Estimated by a model fitted to DFT

Compound  Functional  Remark  Work of separation [J/m²]
cubic Ir(110) on top of cubic KMgF$_{3}$(100)  ML-r2SCAN+rVV10  this method failed a lab check: work of separation  0.68
face-centered cubic Al(110) on top of monoclinic Ni$_{3}$Sn$_{4}$(20-1)  ML-r2SCAN+rVV10  -  2.28
orthorhombic Ir$_{2}$Si(010) on top of post-perovskite CaPtO$_{3}$(110)  ML-r2SCAN+rVV10  this method failed a lab check: work of separation  2.95
CrB-type NiB(010) on top of tetragonal VNi$_{3}$(112)  ML-r2SCAN+rVV10  -  4.02
hexagonal Zr$_{5}$Al$_{3}$C(0001) on top of rhombohedral RbTbSe$_{2}$(0001)  ML-r2SCAN+rVV10  this method failed a lab check: work of separation  0.49
C15 PrPt$_{2}$(100) on top of monoclinic Pb$_{2}$O$_{3}$(10-1)  ML-r2SCAN+rVV10  this method failed a lab check: work of separation  3.33
body-centered cubic Ta(100) on top of hexagonal CdSe(11-20)  ML-r2SCAN+rVV10  this method failed a lab check: work of separation  2.31
rock-salt NbN(100) on top of orthorhombic RuSb$_{2}$(110)  ML-r2SCAN+rVV10  this method failed a lab check: work of separation  1.15
Zr(0001) on BiOCl(001) (matlockite structure)  ML-r2SCAN+rVV10  this method failed a lab check: a work of adhesion's change between two substrates  2.05
tetragonal MoO$_{2}$(001) on top of orthorhombic CrB(111)  ML-r2SCAN+rVV10  -  2.31
face-centered cubic Al(111) on top of B1 NdSb(100)  ML-r2SCAN+rVV10  -  1.13
tetragonal CoPt(101) on top of orthorhombic ScGe(111)  ML-r2SCAN+rVV10  -  3.04
orthorhombic BaCl$_{2}$(100) on top of rutile-type CoF$_{2}$(100)  ML-r2SCAN+rVV10  -  0.77
NaCl-type ThP(100) on top of cubic GaAs(100)  ML-r2SCAN+rVV10  this method failed a lab check: work of separation  1.62
tetragonal Nb$_{4}$O$_{5}$(100) on top of face-centered cubic Al(100)  ML-r2SCAN+rVV10  -  2.69
tetragonal CuAl$_{2}$(211) on top of rhombohedral Sr$_{2}$NI(10-14)  ML-r2SCAN+rVV10  this method failed a lab check: work of separation  1.21